compound, symmetry, theory, result
ZnCd6NiTe8, I41/a, "ML-r2SCAN, quasi-harmonic to first order", r²SCAN orientation-averaged coefficient of linear thermal expansion at 300 K 6.8 ppm/°C
Ge₃Nd₄Rh₄, #15, "ML-r2SCAN, quasi-harmonic to first order", r²SCAN orientation-averaged coefficient of linear thermal expansion at 300 K 10.8 ppm/°C
O₁₀PSbV₂, #56, ML-r²SCAN, average linear thermal expansion coefficient at 300 K 8.0 ppm/°C
BaCa₃O₄, #166, "ML-r2SCAN, quasi-harmonic to first order", r²SCAN orientation-averaged coefficient of linear thermal expansion at 300 K 13.7 ppm/°C
Sc2V2Ga2BiB, Pm, "ML-r2SCAN, quasi-harmonic to first order", r²SCAN orientation-averaged coefficient of linear thermal expansion at 300 K 11.1 ppm/°C
Ra6Y4Re3PbO20, P4/mmm, "ML-r2SCAN, quasi-harmonic to first order", r²SCAN orientation-averaged coefficient of linear thermal expansion at 300 K 7.7 ppm/°C
Cd₃GaP₇Si₃, #122, "ML-r2SCAN, quasi-harmonic to first order", r²SCAN orientation-averaged coefficient of linear thermal expansion at 300 K 5.2 ppm/°C
IrNi, #62, ML-r²SCAN, average linear thermal expansion coefficient at 300 K 8.7 ppm/°C
AcAlNi, #198, ML-r²SCAN, average linear thermal expansion coefficient at 300 K 8.9 ppm/°C
Y3CTe, Pm-3m, "ML-r2SCAN, quasi-harmonic to first order", r²SCAN orientation-averaged coefficient of linear thermal expansion at 300 K 11.6 ppm/°C
SiSr₂Tc₃, #166, "ML-r2SCAN, quasi-harmonic to first order", r²SCAN orientation-averaged coefficient of linear thermal expansion at 300 K 11.1 ppm/°C
K3NaAs16ICl3O24, P42/n, "ML-r2SCAN, quasi-harmonic to first order", r²SCAN orientation-averaged coefficient of linear thermal expansion at 300 K 21.6 ppm/°C
Ni3Ga2Ge, Pnma, ML-r²SCAN, average linear thermal expansion coefficient at 300 K 12.7 ppm/°C
MoS₄Sr, #186, "ML-r2SCAN, quasi-harmonic to first order", r²SCAN orientation-averaged coefficient of linear thermal expansion at 300 K 16.7 ppm/°C
CdGa2O4, Pnma, "ML-r2SCAN, quasi-harmonic to first order", r²SCAN orientation-averaged coefficient of linear thermal expansion at 300 K 9.3 ppm/°C
Fe₂Os₄Sc₃, #63, "ML-r2SCAN, quasi-harmonic to first order", r²SCAN orientation-averaged coefficient of linear thermal expansion at 300 K 6.9 ppm/°C
O₃SiZn, #14, ML-r²SCAN, average linear thermal expansion coefficient at 300 K 7.6 ppm/°C
AlSe₄Zr₆, #63, "ML-r2SCAN, quasi-harmonic to first order", r²SCAN orientation-averaged coefficient of linear thermal expansion at 300 K 9.8 ppm/°C
HfO₄Zr, #109, ML-r²SCAN, average linear thermal expansion coefficient at 300 K 3.2 ppm/°C
MoAlN2, R-3m, "ML-r2SCAN, quasi-harmonic to first order", r²SCAN orientation-averaged coefficient of linear thermal expansion at 300 K 6.0 ppm/°C
Fe₃MnSiTc₂, #225, "ML-r2SCAN, quasi-harmonic to first order", r²SCAN orientation-averaged coefficient of linear thermal expansion at 300 K 9.4 ppm/°C
GaNbO₄, #12, "ML-r2SCAN, quasi-harmonic to first order", r²SCAN orientation-averaged coefficient of linear thermal expansion at 300 K 3.9 ppm/°C
Mg₆Pd₂Rh, #164, "ML-r2SCAN, quasi-harmonic to first order", r²SCAN orientation-averaged coefficient of linear thermal expansion at 300 K 15.6 ppm/°C
CInTi₃, #63, ML-r²SCAN, average linear thermal expansion coefficient at 300 K 7.5 ppm/°C
GaMgO₄Sc, #91, "ML-r2SCAN, quasi-harmonic to first order", r²SCAN orientation-averaged coefficient of linear thermal expansion at 300 K 6.3 ppm/°C
LuNaO₈W₂, #82, "ML-r2SCAN, quasi-harmonic to first order", r²SCAN orientation-averaged coefficient of linear thermal expansion at 300 K 12.4 ppm/°C
HfMo₃O₆, #12, ML-r²SCAN, average linear thermal expansion coefficient at 300 K 4.2 ppm/°C
Li₁₃Mg₃, #38, ML-r²SCAN, average linear thermal expansion coefficient at 300 K 29.8 ppm/°C
As₃BaRh₇Si₈, #11, ML-r²SCAN, average linear thermal expansion coefficient at 300 K 8.0 ppm/°C
Al₂BaO₄, #4, ML-r²SCAN, average linear thermal expansion coefficient at 300 K 7.3 ppm/°C
Sc2TaFe, Imm2, ML-r²SCAN, average linear thermal expansion coefficient at 300 K 8.4 ppm/°C
AlAuNb, #107, ML-r²SCAN, average linear thermal expansion coefficient at 300 K 9.7 ppm/°C